Surrogate-model predictions

{"formula": "Au(100) on top of YB4(110)", "xc": "ML-r²SCAN+rVV10", "work of separation per unit area [J m-2]": 3.02}
{"formula": "P63/mcm Y5Si3(0001) on Fm-3m GeTe(111)", "xc": "ML-r²SCAN+rVV10", "remark": "this method failed a lab check: work of separation", "work of separation per unit area [J m-2]": 2.37}
{"formula": "K(110) on top of LaCuO2(01-12)", "xc": "ML-r²SCAN+rVV10", "remark": "this method failed a lab check: work of separation", "work of separation per unit area [J m-2]": 0.46}
{"formula": "KLaO2(0001) on top of BaAgSb(10-12)", "xc": "ML-r²SCAN+rVV10", "work of separation per unit area [J m-2]": 0.26}
{"formula": "MoP2(010) on top of HfN(100)", "xc": "ML-r²SCAN+rVV10", "work of separation per unit area [J m-2]": 2.05}
{"formula": "Cu2SnTe3(010) on top of Ge2Sb2Te5(0001)", "xc": "ML-r²SCAN+rVV10", "remark": "this method failed a lab check: work of separation", "work of separation per unit area [J m-2]": 0.22}
{"formula": "ScSe(100) on top of MoSi2(001)", "xc": "ML-r²SCAN+rVV10", "work of separation per unit area [J m-2]": 1.87}
{"formula": "interface between Cu(001) and PdSi(111)", "xc": "ML-r²SCAN+rVV10", "remark": "this method has passed no lab check, and failed one on pairs that react", "interface separation energy [J m-2]": 2.82}
{"formula": "Sn(101) on top of RuB2(001)", "xc": "ML-r²SCAN+rVV10", "work of separation per unit area [J m-2]": 2.77}
{"formula": "V(110) on top of YB12(110)", "xc": "ML-r²SCAN+rVV10", "work of separation per unit area [J m-2]": 5.84}
{"formula": "LaRh2(110) on top of PdHg(101)", "xc": "ML-r²SCAN+rVV10", "work of separation per unit area [J m-2]": 2.47}
{"formula": "Pm-3m HfRu(110) on P63/mmc Co(0001)", "xc": "ML-r²SCAN+rVV10", "work of separation per unit area [J m-2]": 4.24}